Calculated results with some random noise added

With approximate HSE06, we obtain for C in place of one O atom next to F replacing an O atom in o-HfO2 (Pca21) a location of ε(+2/+1) above the valence band edge of 2.5 eV.
Calculations on As substituting for N paired with Mg substituting for Ga in wurtzite GaN (P63mc) with approximate HSE06 (remark: As_N–Mg_Ga(+3) has rearranged away from the named sites; As_N–Mg_Ga can rearrange into a lower defect) yield a stabilization energy of the pair in As_N(+1) + Mg_Ga(0) + 2 h⁺ → As_N–Mg_Ga(+3) of 1.98 eV.